CaIn$_2$O$_4$ (calcium indate) in #227, Sn dopant on an In site / ML-r2SCAN with HSE06 band edges (remark: further charges may be stable) / (+/0) thermodynamic transition level above the valence band edge: 3.53 eV